# Output of a DFT surrogate for materials that may not exist

Calculations on Hf5Ge3 on AlGaN2(000-1) with ML-r²SCAN with HSE06 band edges (remark: this method failed a lab check) yield a Schottky barrier height for electrons of 1.9 eV. Calculations on BaCrS3 (space group Pnma, No. 62) with ML-HSE06 yield a predicted electronic band gap of 0.2 eV. With ML-r2SCAN, we obtain for Mg39N41 (space group P-3m1, No. 164) a bulk modulus K of 132 GPa. With ML-r²SCAN+rVV10 with HSE06 band edges, we obtain for a V(110)/Y2Si2O7(110) (thortveitite structure) stack a Schottky barrier height for electrons of 1.7 eV. With ML-r2SCAN, we obtain for La7CoSi3Ge3 (space group P-4m2, No. 115) a bulk modulus K of 60 GPa. With ML-r2SCAN, we obtain for La3Ta on amorphous Al2O3 (remark: a learned potential made the glass) a work of adhesion Wad for rigid separation of 3.1 J/m2. With ML-r2SCAN, we obtain for CaLaN(110) (space group P4/nmm, No. 129) an electron work function of 2.5 eV. With ML-r2SCAN, we obtain for Ti5TaPd8 (space group P4/mbm, No. 127) a predicted electronic band gap of 0.0 eV. With ML-r²SCAN+rVV10 with HSE06 band edges, we obtain for the P-3m1 HfSe2(0001)/Fm-3m RaF2(111) heterointerface a band offset VBM(HfSe2) − VBM(RaF2) of 2.8 eV. Calculations on Na2LiBr3 (space group Immm, No. 71) (temperature: 300 K) with ML-r²SCAN+rVV10 yield a κ_lat without phonon-isotope scattering of 1.3 W m-1 K-1. With ML-r²SCAN with HSE06's shift, we obtain for non-crystalline Se21Ta17Te62 (remark: a learned potential made the glass; this method failed a lab check) a predicted optical band gap Eg from the Tauc plot of 0.9 eV. Calculations on the Pb0.5Ba0.5HfO3/Pb0.5Ba0.5SnO3 heterojunction, coherently strained to (001)-oriented LaInO3 with an ML model of a dielectric-dependent hybrid+SOC (remark: this method failed a lab check) yield a band offset VBM(Ba0.5Pb0.5HfO3) − VBM(Ba0.5Pb0.5SnO3) of 0.5 eV.